# Predictions of a model fitted to DFT for real and hypothetical materials

Q: What does ML-r2SCAN+rVV10 with HSE06 band edges give for interstitial Sb in rhombohedral AlGaSb2 in R3m, No. 160 (in the growth that favours it most) (remark: further charges may be stable)?
A: The formation energy with Fermi level at valence band top (charge -1) is 4.16 eV.

Q: What does ML-r2SCAN meta-GGA give for hexagonal Co6FeV in P-6m2, No. 187?
A: The spin polarisation at Fermi level is -66 %.